Estimates for ideal, clean interfaces

At the estimated r2SCAN+rVV10 level, HfO2(001) [P42/nmc] on top of K2PtS2(011) [Immm] shows a work of separation (WoS) of 0.49 J m⁻².
According to estimated r2SCAN+rVV10, Nb(110) [Im-3m] on top of Mg(10-10) [P63/mmc] has a work of separation (WoS) of 2.54 J m⁻².
At the estimated r2SCAN+rVV10 level, Ta4AlC3(0001) [P63/mmc] on top of Nb2GaC(0001) [P63/mmc] shows a work of separation (WoS) of 5.95 J m⁻².
At the estimated r2SCAN+rVV10 level, FePd(001) [P4/mmm] on top of NbN(10-12) [P-6m2] shows a work of separation (WoS) of 5 J m⁻².
At the estimated r2SCAN+rVV10 level, Pd(001) on HfN(001) (rock salt type) (remark: this method has passed no lab check, and failed one on pairs that react) shows an interfacial cleavage energy of 4.04 J m⁻².
According to estimated r2SCAN+rVV10, KNbO3(010) [Amm2] on top of AlF3(11-20) [R-3c] has a work of separation (WoS) of 1.34 J m⁻².
According to estimated r2SCAN+rVV10, Fe3Al2Si4(010) [Cmcm] on top of Ti(0001) [P63/mmc] has a work of separation (WoS) of 4.11 J m⁻².
According to estimated r2SCAN+rVV10, CaSnO3(100) [Pnma] on top of Ag2SO4(011) [Fddd] has a work of separation (WoS) of 1.09 J m⁻².
At the estimated r2SCAN+rVV10 level, Au(001) on Mo-ended MoB2(0001) (rhombohedral MoB2 structure) (remark: this method has passed no lab check, and failed one on pairs that react) shows an interfacial cleavage energy of 3.85 J m⁻².
According to estimated r2SCAN+rVV10, HfIr3(111) [Pm-3m] on top of SrMg2As2(0001) [P-3m1] (remark: this method failed a lab check: work of separation) has a work of separation (WoS) of 2.08 J m⁻².
According to estimated r2SCAN+rVV10, Pm-3m ZrRh3(100) on P-3m1 SnSe2(0001) (remark: this method failed a lab check: work of separation) has a work of separation (WoS) of 2.98 J m⁻².
According to estimated r2SCAN+rVV10, P63/mmc Cd(0001) on Cmcm Gd3NbO7(111) (remark: this method failed a lab check: work of separation) has a work of separation (WoS) of 0.64 J m⁻².
According to estimated r2SCAN+rVV10, Im-3m Na(111) on Fm-3m DyH2(110) has a work of separation (WoS) of 0.71 J m⁻².
According to estimated r2SCAN+rVV10, P63/mmc SrIn2P2(0001) on Fm-3m Ar(110) has a work of separation (WoS) of 0.14 J m⁻².
According to estimated r2SCAN+rVV10, Pt(111) [Fm-3m] on top of Ho(10-11) [P63/mmc] has a work of separation (WoS) of 5 J m⁻².
According to estimated r2SCAN+rVV10, Fm-3m Ir(111) on Pm-3m FeNi3(100) has a work of separation (WoS) of 5.32 J m⁻².
At the estimated r2SCAN+rVV10 level, Al(110) [Fm-3m] on top of B(11-20) [R-3m] (remark: this method failed a lab check: work of separation) shows a work of separation (WoS) of 2.76 J m⁻².
According to estimated r2SCAN+rVV10, YSi(010) [Cmcm] on top of V6Si5(011) [Ibam] has a work of separation (WoS) of 2.53 J m⁻².
At the estimated r2SCAN+rVV10 level, I4/m Nb4N5(001) on Fm-3m SrTe(100) (remark: this method failed a lab check: work of separation) shows a work of separation (WoS) of 1.02 J m⁻².
According to estimated r2SCAN+rVV10, Pt(111) [Fm-3m] on top of Th(100) [Fm-3m] has a work of separation (WoS) of 5.13 J m⁻².
According to estimated r2SCAN+rVV10, Pt(100) [Fm-3m] on top of NaHoS2(0001) [R-3m] (remark: this method failed a lab check: work of separation) has a work of separation (WoS) of 0.72 J m⁻².
According to estimated r2SCAN+rVV10, AlInAs2(001) [P-4m2] [zincblende (100)] on top of Ge(110) [Fd-3m] has a work of separation (WoS) of 1.38 J m⁻².
According to estimated r2SCAN+rVV10, P-6m2 LiPd(10-10) on P4/nmm ZrS(001) has a work of separation (WoS) of 1.73 J m⁻².
At the estimated r2SCAN+rVV10 level, W(100) [Im-3m] on top of V2AlC(0001) [P63/mmc] shows a work of separation (WoS) of 5.33 J m⁻².